Approximate values from a learned model for possibly hypothetical materials.

At the ML-RPBE level, the Ti3Nb22Hg5(001) surface [P4] shows an adsorption energy of OH by RPBE of 0.24 eV.

According to an ML model of the study of adsorption in HSE06 (starting from r²SCAN's structures), the CaTm2O4(001) surface [Cmcm] has an adsorption energy of OH by HSE06 of 0.82 eV.

At the ML-RPBE level, the NiZnGe(110) surface [P4/nmm] shows an adsorption energy of C by RPBE of 3.24 eV.

At the ML model of the study of adsorption in HSE06+D4 (starting from r²SCAN+rVV10's structures) level, the Sc2GeS4(111) surface [Fd-3m] shows an adsorption energy of S by HSE06+D4 of -0.40 eV.

At the ML-DFT (r2SCAN) level, the (01-18) surface of GaAl4 [R-3m] shows an adsorption energy of O by r2SCAN of -1.48 eV.

At the ML-RPBE level, the TaGa2Ge2(010) surface [Cmcm] shows an adsorption energy of C by RPBE of 3.14 eV.

At the ML-DFT (r2SCAN) level, the Mg3Ag2(0001) surface [R-3m] shows an adsorption energy of CO by r2SCAN of -0.49 eV.

At the ML model of the study of adsorption in HSE06 (starting from r²SCAN's structures) level, the MgZn2Se3(100) surface [Cmc21] shows an adsorption energy of H by HSE06 of 2.00 eV.

At the ML-RPBE level, the KHf3O4(0001) surface [P63/mmc] shows an adsorption energy of H by RPBE of -0.21 eV.

At the ML-RPBE level, the (121) surface of Sc2Mn8Co2Si7 [Immm] shows an adsorption energy of H by RPBE of -0.73 eV.

At the ML model of the study of adsorption in HSE06 (starting from r²SCAN+rVV10's structures) level, the Zr3TaPb2C3(10-14) surface [P3m1] shows an adsorption energy of CO by HSE06 of -1.65 eV.

At the ML-DFT (r2SCAN) level, the (110) surface of Hf3B [Cmcm] shows an adsorption energy of H by r2SCAN of -1.23 eV.